According to ML-HSE06, Ca2MgRhO5 (Cc) has a predicted band gap of 1.21 eV.

At the ML-HSE06 level, RhSF (C2/m) shows a predicted band gap of 2.15 eV.

According to ML-HSE06, Lu6NiTe5 (C2/m) has a predicted band gap of 0.00 eV.

According to ML-HSEsol, Ag16BiGa7Y8Se32 (I-4) has a predicted band gap of 1.64 eV.